Estimates, from a fitted model

# ML-estimated band gap E_g [eV]
Ba<sub>0.85</sub>Ca<sub>0.15</sub>BrI 5.26
P-3m1 NiGa2Te4 0.58
LiMg<sub>0.97</sub>Ca<sub>0.03</sub>As 1.45
Pr2CdO4 3.52
PrTmSe<sub>3</sub> 1.57
CsCeCdSe2.3S0.7 2.42
MnNbNO2 1.64
Na<sub>0.1</sub>K<sub>1.9</sub>SnCl<sub>6</sub> 4.14
NaPrP<sub>2</sub>S<sub>5.95</sub>Se<sub>0.05</sub> 2.76
Ba2Nb4Ni3O15 2.67
Rb<sub>2</sub>BiSBr<sub>2</sub>F<sub>13</sub> 3.47
Dy<sub>1.51</sub>Cs<sub>3</sub>Sb<sub>0.49</sub>Br<sub>9</sub> 3.39
CsScGeTe<sub>4</sub> 0.85
Mg2Ge0.9Si0.1 0.70
I<sub>0.67</sub>O<sub>1.92</sub>Se<sub>0.08</sub> 3.39
Hg<sub>3</sub>SbAsTe<sub>3</sub> 0.60
Mo<sub>0.24</sub>W<sub>0.76</sub>S<sub>1.44</sub>O<sub>0.56</sub> 1.87
C24H56BiI8.5O0.5N4 1.73
Tm<sub>0.2</sub>In<sub>19.8</sub>H<sub>28</sub>S<sub>4</sub> 2.15
Nd6Sb2Te3Pb6Se21 0.88
V2Fe0.2Co1.8O7 1.73
Sb0.08Nb0.92BiO4 3.13
MgCl<sub>1.95</sub>F<sub>0.05</sub> 7.57
Fe<sub>0.95</sub>Yb<sub>0.05</sub>V<sub>3</sub>O<sub>9</sub> 1.80